These calculated values have been blurred a little, so none is exact.

We consider a cubic SrMg(100)/rock-salt thorium monoselenide (100) stack, for which the approximate r²SCAN+rVV10 work of separation (WoS) is about 0.79 J m⁻².
At the approximate r2SCAN level, the binding energy E_b for C_Si²⁻ + Ge_Si⁰ → (C_Si–Ge_Si)²⁻ (> 0 is attractive) for a defect pair of substitutional C on the Si site and substitutional Ge on the Si site in beta-silicon nitride (P63/m) is about 0.6 eV.
For a defect pair of a substitutional B dopant and a substitutional Te dopant in silicon, the binding energy E_b for neutral defects (> 0 is attractive) expected from approximate HSE06 is about 1.53 eV.
Within approximate r2SCAN, the (-/2-) CTL above the VBM for a defect pair of substitutional Nb on the Hf site and the O self-interstitial in m-hafnia comes to 3.5 eV.
The approximate r2SCAN value of the migration barrier in all three dimensions for vacancy-mediated Ga diffusion on the Co sublattice in hcp cobalt (P63/mmc) is 0.97 eV.
Question: For a defect pair of substitutional C on the Al site and substitutional Si on the Al site in alpha-aluminum oxide, what is the binding energy E_b for C_Al²⁺ + Si_Al⁺ → (C_Al–Si_Al)³⁺ (> 0 is attractive) in approximate HSE06? Answer: about 0.2 eV.
In the approximate r²SCAN+rVV10 with HSE06 band edges description of hexagonal Ta4AlC3(0001) deposited on tetragonal barium trisulfide (100) (remark: this method failed a lab check: a barrier's change between two metals on one substrate), the barrier height Φ_Bp is about 0.1 eV.
The E_seg per defect obtained with approximate HSE06 (VASP, on a learned potential's structure, coarse mesh) for Rh Σ5(210) GB + B_i (site 1) + P_Rh (loose site) is about -1.2 eV.
Note that the approximate HSE06 binding energy E_b for neutral defects (> 0 is attractive) for a defect pair of substitutional Si on the Zr site and H at an interstitial site in baddeleyite (zirconium dioxide) is 0.96 eV.
Approximate r²SCAN+rVV10 with HSE06 band edges puts the band offset CBM(Ca3WO6) − CBM(Ba4Ta2O9) for a film of double perovskite tricalcium tungstate (001) on hexagonal Ba4Ta2O9(0001) at -1.8 eV.
With the approximate HSE06 functional, the binding energy E_b for V_Al⁺ + H_i⁺ → (V_Al–H_i)²⁺ (> 0 is attractive) for a defect pair of an Al vacancy and H at an interstitial site in rhombohedral LAO (remark: the host may rearrange around v_Al–H_i(+2); the host may rearrange around v_Al(+1)) works out to 2.22 eV.
What does approximate r²SCAN+rVV10 give for the work of separation (WoS) of a L12 NbIr3(111)/hexagonal tungsten diselenide (0001) stack (remark: this method failed a lab check: work of separation)? about 1.42 J m⁻².
For Ba on Zr's site in monoclinic ZrO2 (P21/c), approximate HSE06 gives the metastable (-/2-) CTL above the VBM as about 1.16 eV.
The short answer is that the approximate r2SCAN upper bound on the 3D migration barrier for interstitial Na (Na_i) diffusion in θ-aluminum oxide (C2/m, q = +1) is about 2.2 eV.
The band offset CBM(HfSeS) − CBM(GeSe) for 1L-HfSeS/1L-germanium selenide, according to approximate r²SCAN+rVV10 with HSE06 band edges, is about -1.18 eV.
The short answer is that the approximate HSE06 + SOC band offset VBM(InP) − VBM(In0.375Al0.1875Ga0.4375As0.6875P0.3125) for indium phosphide/In0.375Al0.1875Ga0.4375As0.6875P0.3125, strained to InP (001) is about -0.05 eV.
The approximate r2SCAN data give the upper bound on the 3D migration barrier for Si migration by the interstitial mechanism in BeO (P63mc, wurtzite, charge 0) (remark: The test that the top is a first-order saddle didn't settle) as about 0.51 eV.
For a system consisting of Hf on La's site next to Si on La's site in hexagonal La2O3 (P-3m1) (remark: the host may rearrange around Hf_La–Si_La(+4)), the approximate HSE06 metastable (4+/3+) CTL below the CBM is about 4.72 eV.
